Values estimated by a neural network for known or invented materials.

When a neutral vacant In site (Va_In) in InTaO4 (I4_1/amd, no. 141) (under indium-rich conditions) is calculated with ML-r2SCAN, the E_form is 8.81 eV.

We ran ML-r2SCAN on a neutral Ge vacancy in GeAsTe2 (Pmmm) (Ge-rich) and found that its E_form is -0.54 eV.

We ran ML-r2SCAN on a neutral Sb vacancy in Sr6GaSb5 (P63/mcm) (Sb-rich) and found that its E_form is 2.58 eV.

We ran ML-r2SCAN on a neutral N vacancy in Ti2PbN (P6/mmm) (N-rich) and found that its E_form is 3.84 eV.

We ran ML-r2SCAN on a neutral vacant O site (Va_O) in ZrCa4Ge3O12 (I4mm, no. 107) (under oxygen-rich conditions) and found that its E_form is 4.76 eV.

When a neutral vacant O site (Va_O) in TiZr15Ca16O48 (P-1, no. 2) (under oxygen-rich conditions) is calculated with ML-r2SCAN, the E_form is 6.57 eV.

When a neutral Cs vacancy in CsSc2F7 (Cmmm) (Cs-rich) is calculated with ML-r2SCAN, the E_form is 7.96 eV.

When a neutral vacant O site (Va_O) in VSbO5 (P4_12_12, no. 92) (under oxygen-rich conditions) is calculated with ML-r2SCAN, the E_form is 2.68 eV.

We ran ML-r2SCAN on a neutral vacant Dy site (Va_Dy) in V2DyK3O8 (P-3m1, no. 164) (under dysprosium-rich conditions) and found that its E_form is 14.79 eV.

We ran ML-r2SCAN on a neutral vacant Sc site (Va_Sc) in GaAu3Sc4 (P4/mmm, no. 123) (under scandium-rich conditions) and found that its E_form is 1.76 eV.

When a neutral La vacancy in LaAl3Ge2 (P63/mmc) (La-rich) is calculated with ML-r2SCAN, the E_form is 2.89 eV.

When a neutral vacant Ta site (Va_Ta) in Ta5HfN3 (Cm, no. 8) (under tantalum-rich conditions) is calculated with ML-r2SCAN, the E_form is 2.39 eV.

We ran ML-r2SCAN on a neutral vacant N site (Va_N) in Ti4HfN4 (I4/m, no. 87) (under nitrogen-rich conditions) and found that its E_form is 3.73 eV.

We ran ML-r2SCAN on a neutral vacant N site (Va_N) in CdBN (Cmcm, no. 63) (under nitrogen-rich conditions) and found that its E_form is 4.24 eV.

We ran ML-HSE06 on a neutral O vacancy in ThGeO4 (I41/amd) (O-rich) and found that its E_form is 3.99 eV.

When a neutral S vacancy in CaAc2S4 (I-42d) (S-rich) is calculated with ML-r²SCAN+rVV10, the E_form is 4.98 eV.

When a neutral vacant N site (Va_N) in Fe3GeTiN3 (P3m1, no. 156) (under nitrogen-rich conditions) is calculated with ML-r2SCAN, the E_form is 0.91 eV.

When a neutral vacant S site (Va_S) in SrBa2TeS6 (R-3, no. 148) (under sulfur-rich conditions) is calculated with ML-HSE06, the E_form is 0.88 eV.

We ran ML-r2SCAN on a neutral vacant Ge site (Va_Ge) in Y8Ge3Te2Se15 (P2/m, no. 10) (under germanium-rich conditions) and found that its E_form is 0.97 eV.

We ran ML-r2SCAN on a neutral O vacancy in InScO3 (P63cm) (O-rich) and found that its E_form is 4.14 eV.

We ran ML-PBEsol on a neutral vacant Sb site (Va_Sb) in TiMnSb6Pt (C2/m, no. 12) (under antimony-rich conditions) and found that its E_form is 1.30 eV.

We ran ML-r2SCAN on a neutral vacant O site (Va_O) in Na2Sr2O5 (Pbam, no. 55) (under oxygen-rich conditions) and found that its E_form is 0.75 eV.

We ran ML-r2SCAN on a neutral Ga vacancy in Ga2Sn (Fd-3m) (Ga-rich) and found that its E_form is -0.05 eV.

When a neutral vacant Zr site (Va_Zr) in ZrB8 (P-1, no. 2) (under zirconium-rich conditions) is calculated with ML-r2SCAN, the E_form is 3.50 eV.

When a neutral S vacancy in GaIn2(BS3)3 (C2/c) (S-rich) is calculated with ML-r2SCAN, the E_form is 2.01 eV.

When a neutral vacant Ni site (Va_Ni) in NiCu2ZrLa2Ca (P3m1, no. 156) (under nickel-rich conditions) is calculated with ML-r2SCAN, the E_form is 1.10 eV.

When a neutral Ge vacancy in Mn5Co6Ge (Immm) (Ge-rich) is calculated with ML-r2SCAN, the E_form is 3.26 eV.

We ran ML-r2SCAN on a neutral vacant N site (Va_N) in WTi7N8 (P4/mmm, no. 123) (under nitrogen-rich conditions) and found that its E_form is 0.67 eV.

When a neutral Te vacancy in NaCrTe2 (P63/mmc) (Te-rich) is calculated with ML-r2SCAN, the E_form is 2.52 eV.

We ran ML-r2SCAN on a neutral Zn vacancy in Zn2SSe (R3m) (Zn-rich) and found that its E_form is 3.91 eV.

When a neutral vacant In site (Va_In) in Hf4InC3 (I-4, no. 82) (under indium-rich conditions) is calculated with ML-r2SCAN, the E_form is 2.32 eV.

We ran ML-r2SCAN on a neutral N vacancy in ScTa3N6 (F-43m) (N-rich) and found that its E_form is 1.65 eV.